Surrogate-model predictions

Calculations on Al(111) on top of rock salt-structured TiN(110) with surrogate r2SCAN+rVV10 (remark: this method has passed no lab check, and failed one on pairs that react) yield an interface separation energy of 2.82 J m-2.
Calculations on a β-W(110)/ThO<sub>2</sub>(110) stack with surrogate r2SCAN+rVV10 (remark: this method failed a lab check: work of separation) yield a work of separation per unit area of 2.07 J m-2.
With surrogate r2SCAN+rVV10, we obtain for a ScAl<sub>3</sub>(100)/AlF<sub>3</sub>(10-14) stack (remark: this method failed a lab check: work of separation) a work of separation per unit area of 0.78 J m-2.
Calculations on Pm-3m CsBr(110) on R-3m CaCN2(01-12) with surrogate r2SCAN+rVV10 yield a work of separation per unit area of 0.3 J m-2.
With surrogate r2SCAN+rVV10, we obtain for a RuSi(100)/MgTa<sub>2</sub>O<sub>6</sub>(100) stack a work of separation per unit area of 0.93 J m-2.
With surrogate r2SCAN+rVV10, we obtain for a HfTe<sub>2</sub>(0001)/Gd<sub>3</sub>BiO<sub>3</sub>(20-1) stack (remark: this method failed a lab check: work of separation) a work of separation per unit area of 0.8 J m-2.
Calculations on a Na<sub>2</sub>O(111)/PbTi<sub>3</sub>O<sub>7</sub>(001) stack with surrogate r2SCAN+rVV10 yield a work of separation per unit area of 2.03 J m-2.
Calculations on a ZrMo<sub>2</sub>(110)/BiAlO<sub>3</sub>(11-20) stack with surrogate r2SCAN+rVV10 (remark: this method failed a lab check: work of separation) yield a work of separation per unit area of 4.15 J m-2.
With surrogate r2SCAN+rVV10, we obtain for a Ni<sub>3</sub>Sn<sub>4</sub>(20-1)/Ag<sub>2</sub>BaSnS<sub>4</sub>(010) stack (remark: this method failed a lab check: work of separation) a work of separation per unit area of 1.04 J m-2.
With surrogate r2SCAN+rVV10, we obtain for a TaB(001)/Rb<sub>2</sub>CaH<sub>4</sub>(001) stack (remark: this method failed a lab check: work of separation) a work of separation per unit area of 1.1 J m-2.
With surrogate r2SCAN+rVV10, we obtain for a CaAg(001)/ThNiSn(110) stack (remark: this method failed a lab check: work of separation) a work of separation per unit area of 1.65 J m-2.
Calculations on a TiIr<sub>3</sub>(111)/TaSi<sub>2</sub>(0001) stack with surrogate r2SCAN+rVV10 yield a work of separation per unit area of 5.58 J m-2.
With surrogate r2SCAN+rVV10, we obtain for Pnma Sb2Se3(101) on P4/nmm LaOF(001) a work of separation per unit area of 0.47 J m-2.
With surrogate r2SCAN+rVV10, we obtain for P-3m1 Ti2O(10-10) on P4/mbm Nb3B2(100) a work of separation per unit area of 4.9 J m-2.
Calculations on a Ta<sub>5</sub>Si<sub>3</sub>(101)/W<sub>5</sub>Si<sub>3</sub>(101) stack with surrogate r2SCAN+rVV10 yield a work of separation per unit area of 5.36 J m-2.
With surrogate r2SCAN+rVV10, we obtain for a NiGe(101)/CuInSe<sub>2</sub>(101) stack (remark: this method failed a lab check: work of separation) a work of separation per unit area of 1.32 J m-2.
Calculations on Pbcn FeAl3Si2(001) on Pm-3m SrMg(110) with surrogate r2SCAN+rVV10 yield a work of separation per unit area of 2.08 J m-2.
Calculations on a ZnAl<sub>2</sub>O<sub>4</sub>(100)/CaMg<sub>2</sub>Sb<sub>2</sub>(0001) stack with surrogate r2SCAN+rVV10 yield a work of separation per unit area of 1.73 J m-2.
Calculations on a Cu(100)/CuBr(100) stack with surrogate r2SCAN+rVV10 (remark: this method failed a lab check: work of separation) yield a work of separation per unit area of 1.3 J m-2.
Calculations on a Nb<sub>3</sub>Si<sub>2</sub>(110)/HoRh(110) stack with surrogate r2SCAN+rVV10 yield a work of separation per unit area of 3.65 J m-2.
With surrogate r2SCAN+rVV10, we obtain for a NaInSe<sub>2</sub>(10-14)/Sb<sub>2</sub>Se<sub>3</sub>(100) stack a work of separation per unit area of 0.28 J m-2.
Calculations on an YZn(100)/VTc(111) stack with surrogate r2SCAN+rVV10 yield a work of separation per unit area of 4.06 J m-2.
With surrogate r2SCAN+rVV10, we obtain for a V<sub>3</sub>B<sub>4</sub>(001)/ZnCl<sub>2</sub>(010) stack (remark: this method failed a lab check: work of separation) a work of separation per unit area of 1.71 J m-2.
Calculations on a Ti<sub>2</sub>GaC(0001)/ZnCN<sub>2</sub>(110) stack with surrogate r2SCAN+rVV10 (remark: this method failed a lab check: work of separation) yield a work of separation per unit area of 2.48 J m-2.
With surrogate r2SCAN+rVV10, we obtain for a cubic La(100)/W<sub>2</sub>B(211) stack a work of separation per unit area of 3.41 J m-2.
Calculations on a Mo<sub>2</sub>C(111)/MgAg(110) stack with surrogate r2SCAN+rVV10 yield a work of separation per unit area of 2.63 J m-2.
Calculations on P-1 Te3SeO8(001) on Cmce KO(110) with surrogate r2SCAN+rVV10 yield a work of separation per unit area of 0.52 J m-2.
Calculations on a V<sub>3</sub>Sb(111)/Na(110) stack with surrogate r2SCAN+rVV10 yield a work of separation per unit area of 1.16 J m-2.
With surrogate r2SCAN+rVV10, we obtain for a WB(001)/KInTe<sub>2</sub>(211) stack (remark: this method failed a lab check: work of separation) a work of separation per unit area of 0.95 J m-2.
With surrogate r2SCAN+rVV10, we obtain for a Ru<sub>2</sub>Si(001)/Sr<sub>3</sub>SnO(100) stack a work of separation per unit area of 2.26 J m-2.
Calculations on a Nb<sub>2</sub>GaC(10-10)/Ta<sub>3</sub>S<sub>2</sub>(010) stack with surrogate r2SCAN+rVV10 yield a work of separation per unit area of 1.2 J m-2.
With surrogate r2SCAN+rVV10, we obtain for a PdGe(011)/Sr<sub>2</sub>NI(0001) stack (remark: this method failed a lab check: work of separation) a work of separation per unit area of 0.31 J m-2.